Values estimated by a neural network for real and hypothetical materials (not first-principles results):

La2Bi2As2Se2O7 (space group P-1) by ML-DFT (r2SCAN) => cohesive energy with spin-orbit coupling 4.71 eV/atom
SrCu5Si2 (space group Immm) by ML-DFT (r2SCAN) => cohesive energy with spin-orbit coupling 3.98 eV/atom
La2MnPd3Sn4 (space group P-4m2) by ML-DFT (r2SCAN) => cohesive energy with spin-orbit coupling 4.32 eV/atom
La4Zr4AlTe9 (space group P6_3/mmc) by ML-r2SCAN+rVV10 => cohesive energy with spin-orbit coupling 4.90 eV/atom
TiPdV (space group Pnma) by ML-DFT (r2SCAN) => cohesive energy with spin-orbit coupling 4.83 eV/atom
Ag2Hf(AsO4)2 (space group P-3) by ML-DFT (r2SCAN) => cohesive energy with spin-orbit coupling 4.73 eV/atom
TaWAl2 (space group Fm-3m) by ML-DFT (r2SCAN) => cohesive energy with spin-orbit coupling 5.64 eV/atom
BaLa5GaBi8 (space group I-4m2) by ML-r2SCAN+rVV10 => cohesive energy with spin-orbit coupling 3.80 eV/atom